Learned estimates of DFT results for known or invented materials (not calculations)

[ML-r²SCAN] GaPb₃Ti₅ [#193]: ω_p,min = 1.8 eV
[ML-r²SCAN] NiPPd [#129]: bare intraband plasma frequency ħω_p = 4.7 eV